ML estimates for known or invented materials (not calculations):

Task: estimate the ML-DFT-HSE06 result for CsNi2SiO3(AsO4) in R-3.
Answer: predicted bandgap 4.82 eV

Task: estimate the ML-r2SCAN with HSE06 band edges result for an antimony substitutional on vanadium (Sb_V) in monoclinic V2Te2O9 in P21/c (growth conditions most conducive to defect formation) (remark: further charges may be stable).
Answer: formation energy (EF = Eg/2) 0.89 eV

Task: estimate the ML-DFT-r2SCAN result for amorphous Bi-La-O (cation ratio Bi:La = 94:6) (remark: a learned potential made the glass).
Answer: predicted band gap including tail states 2.25 eV

Task: estimate the ML-r2SCAN+rVV10 with HSE06 band edges result for orthorhombic Ba2ZnSb2(010) covered by hexagonal MoS2(0001).
Answer: valence band offset of MoS2 with respect to Ba2ZnSb2 -1.14 eV

Q: What does ML-DFT-r2SCAN give for crystalline Nb3MoC4 on amorphous HfSiO4 (remark: a learned potential made the glass)?
A: The work of separation with slabs frozen at the interface geometry is 0.95 J/m².

Q: What does ML-DFT-r2SCAN give for tetragonal MgZr2N (magnesium zirconium nitride) in P4mm?
A: The K0 is 108 GPa.

Q: What does ML-DFT-r2SCAN give for a neutral oxygen monovacancy (VO) in monoclinic LaNi7Pt8O32 (lanthanum nickel platinum oxide) in C2 (O-rich limit)?
A: The E_f is 0.68 eV.

Q: What does ML-r2SCAN+rVV10 give for monoclinic YAg2HICl7 in C2/c?
A: The hole effective mass mp* is 3.9 m_0.

Task: estimate the ML-DFT-HSE06 result for trigonal CuNbO3(CO2) in P-3.
Answer: predicted bandgap 2.10 eV

Task: estimate the ML-DFT-r2SCAN result for monoclinic SrAl2GeO6 in C2/m.
Answer: hole effective mass mp* 2.57 m_0

Task: estimate the ML-r2SCAN+rVV10 result for amorphous Ni40Si39Hf21 oxide (remark: a learned potential made the glass).
Answer: ρ 5.03 g/cm^3

Q: What does ML-r2SCAN+rVV10 give for orthorhombic Sb3AsS6(010) in Pmc21 (from the bulk band edges)?
A: The ionisation energy is 6.43 eV.